Rough figures, taken from calculations and perturbed at random

compound; case; functional; remark; charge-neutral pair binding energy [eV]
monoclinic HfO2; S_O-Y_Hf complex; approximate HSE06; a level of S_O–Y_Hf may be missing; 1.74